| Compound | Theory | Remark | Work of separation [J/m²] |
|---|---|---|---|
| Pm-3m TbHg(100) on P4/mmm NbRu(101) | ML-r2SCAN+rVV10 | this method failed a lab check | 3.4 |